Learned estimates of DFT results for materials that may not exist:

With ML-r2SCAN+rVV10, we obtain for Ru(0001) on C(0001) (graphite structure) (remark: this method failed a lab check) a reversible work per unit area to separate the interface into two free surfaces of 0.87 J/m².
With ML-r2SCAN, we obtain for Cu with S in solid solution (650 K) a ΔG_seg (bulk → GB) of -0.97 eV.
Calculations on N on S's site in Ca2P2S6 [P21/c] (in the growth that favours it most) with ML-r2SCAN with HSE06 band edges (remark: further charges may be stable) yield a formation energy (E_F = E_g/2) of 1.52 eV.
With ML-r2SCAN, we obtain for AcHCl2 [No. 11] a K_0 of 33.1 GPa.
Calculations on In0.25Al0.75N/Mg0.125Cd0.125Zn0.75O on ZnO(10−10) with ML-HSE06 with spin–orbit coupling (remark: this method failed a lab check) yield a VBO (In0.25Al0.75N − Mg0.125Cd0.125Zn0.75O) of -0.21 eV.
Calculations on Ti2CdZnAs2N2 [No. 166] with ML-r2SCAN+rVV10 yield a shear modulus μ of 44.6 GPa.
Calculations on single-layer BiOI contacted by Cd(0001) with ML-r2SCAN+rVV10 yield a work of separation without relaxation of 0.34 J/m².
Calculations on Si4B4O7N4H2 [No. 2] with ML-r2SCAN yield a clamped-ion dielectric permittivity ε(∞) of 2.54.